Estimates for ideal, clean interfaces

Compound  Functional  Remark  Ideal work of separation [J m-2]
P-31m Li2ZrF6(10-10) on P-3m1 HfS2(0001)  ML-predicted r²SCAN+rVV10  -  0.22
TaNi₂(112) [I4/mmm]/PtS₂(0001) [P3̄m1]  ML-predicted r²SCAN+rVV10  this method failed a lab check: work of separation  2.07
Ti₃SiC₂(0001) [P6₃/mmc]/Sr₃Ti₂O₇(001) [I4/mmm]  ML-predicted r²SCAN+rVV10  this method failed a lab check: work of separation  1.92
Au(100) [Fm3̄m]/Pt₃Te₄(0001) [R3̄m]  ML-predicted r²SCAN+rVV10  -  1.22
MnIr(112) [P4/mmm]/MoSi₂(110) [I4/mmm]  ML-predicted r²SCAN+rVV10  -  4
Sn₂S₃(001) [Pnma]/Xe(110) [Fm3̄m]  ML-predicted r²SCAN+rVV10  -  0.14
ZrO₂(111) [P2₁/c]/CaZnF₄(112) [I4₁/a]  ML-predicted r²SCAN+rVV10  -  1.26
TiTe₂(0001) [P3̄m1]/V₂GaC(0001) [P6₃/mmc]  ML-predicted r²SCAN+rVV10  -  2.12
Pm-3m SrTl(100) on F-43m CdSe(100)  ML-predicted r²SCAN+rVV10  this method failed a lab check: work of separation  1.91
FeAl₃Si₂(001) [Pbcn]/HfGe₂(010) [Cmcm]  ML-predicted r²SCAN+rVV10  -  2.64
Pbam Ru5Si3(010) on Pbca HfO2(010)  ML-predicted r²SCAN+rVV10  this method failed a lab check: work of separation  1.87
YGe₃(001) [Cmcm]/TiB₂(0001) [P6/mmm]  ML-predicted r²SCAN+rVV10  -  3.81
F-43m CdS(100) on P-43n Ag3PO4(100)  ML-predicted r²SCAN+rVV10  -  1.06
Sr(101̄1) [P6₃/mmc]/LaAsTe(001) [Pnma]  ML-predicted r²SCAN+rVV10  this method failed a lab check: work of separation  1.44
Pm-3m SmRh(110) on Pm-3m TmAu(110)  ML-predicted r²SCAN+rVV10  -  2.81
AgInS₂(110) [I4̄2d]/Cu₃TaSe₄(110) [P4̄3m]  ML-predicted r²SCAN+rVV10  -  0.72